compound, symmetry, method, remark, result
58.6ZnO–20.9WO3–15.7GeO2–4.7In2O3 glass (mol%), -, ML-r2SCAN+rVV10, a learned potential made the glass, E 71 GPa
LaSb3O9, "C222_1, No. 20", ML-DFT-r2SCAN, -, m_h 3.8 m0
Sb2O3, P-31c, ML-DFT-r2SCAN, -, CBM effective mass 0.87 m0
Ge35Sb46Se19 glass, -, ML-r2SCAN with HSE06's shift, a learned potential made the glass; this method failed a lab check, predicted Tauc gap energy E_T 0.27 eV
C14H15N3O, "P2_1, No. 4", ML-r2SCAN and r2SCAN+rVV10, -, ε_∞ 2.92
ZnSe(110) on Ca2Si(100), -, ML-r2SCAN+rVV10 with HSE06 band edges, -, valence band lineup (ZnSe measured from Ca2Si) -1.46 eV
NaLiPdF5, "C2/c, No. 15", ML-DD-r2SCANH with spin-orbit coupling, -, predicted VBM–CBM gap 4.60 eV
amorphous Bi39Ta30Sr17La14 oxynitride with 78% N, -, ML-r2SCAN+rVV10, a learned potential made the glass, formation energy relative to the pure elements -1.37 eV atom⁻¹
Si85N15 glass (mass density 2.488 g cm⁻³), -, ML-DFT-r2SCAN, a learned potential made the glass, static relative permittivity 17.1
LiMg(LaO3)2, "P-1, No. 2", ML-DFT-r2SCAN, without LO-TO splitting, highest optical phonon frequency at Γ 827 cm-1
LiPtRhO4, C2/c, ML-DFT-r2SCAN, -, compression modulus 121 GPa
HfV6Rh, "P2_1/m, No. 11", ML-DFT-r2SCAN, -, G 60 GPa